# Values estimated by a neural network for known or invented materials

crystal	symmetry	method	reflectance (450 nm) [%]
RuV₅Ga₂	P4̄m2	ML-r2SCAN	58.1
Y₂CuS₄	P2₁/m	ML-r2SCAN	25.0
Hf₂ZnGa₂Si₄Ni	I4̄m2	ML-r2SCAN	54.4
BaLaIr	R3̄m	ML-r2SCAN+rVV10	40.0
YLa₂Mg₃	P4/mmm	ML-r2SCAN	55.7
SnNiGa₄	Pmma	ML-r2SCAN	71.6
Fr₃La₂Yb₃AlTe₉	P6₃22	ML-r2SCAN+rVV10	27.1
Ta₃Ag	P4/nmm	ML-r2SCAN	50.2
Sc₅Ti₅Al₄B₄N₄	Pmm2	ML-r2SCAN	47.0
Sc₂GeSe	P6₃/mmc	ML-r2SCAN	39.1
Mn₃Sb	P6₃/mmc	ML-r2SCAN	45.5
La₂FeRhO	Pc	ML-r2SCAN	46.5